These calculated values have been blurred a little, so none is exact

Within approximate HSE06, a N_O substitution next to Sr substituting for Hf in HfZrO4 (Pc) (an ordered alloy) (remark: the host may rearrange around N_O–Sr_Hf(+6); N_O–Sr_Hf(+6) may not be converged; the host may rearrange around N_O–Sr_Hf(+3)) is found to have a +6/+3 level, VBM-referenced of 0.44 eV.